Estimates for ideal, clean interfaces

- P6/mmm YGa2(10-11) on Pm-3m ZrIr3(100): estimated r2SCAN+rVV10 work of separation 4.55 J/m²
- film of cubic CoSi (110) on tetragonal CdSnAs2 (110): estimated r2SCAN+rVV10 (remark: this method failed a lab check: work of separation) work of separation 1.4 J/m²
- film of cubic RhSi (111) on cubic LaSn3 (100): estimated r2SCAN+rVV10 work of separation 2.72 J/m²
- film of cubic YB12 (111) on cubic ScPt (111): estimated r2SCAN+rVV10 work of separation 4.13 J/m²
- film of cubic LaMg3 (111) on cubic CoGa (111): estimated r2SCAN+rVV10 work of separation 3.43 J/m²
- film of trigonal Mg3Sb2 (0001) on trigonal BaMg2Sb2 (0001): estimated r2SCAN+rVV10 work of separation 1.26 J/m²
- Be(0001) on TaB(101) (CrB structure): estimated r2SCAN+rVV10 (remark: this method has passed no lab check, and failed one on pairs that react) work of separation 3.35 J/m²
- film of cubic ScAl3 (100) on cubic HfC (100): estimated r2SCAN+rVV10 work of separation 2.4 J/m²